# Surrogate-model predictions for known or invented materials (not calculations)

[ML-r²SCAN] Ga2SeS2 [I41md]: gap slope with pressure = -3 meV/GPa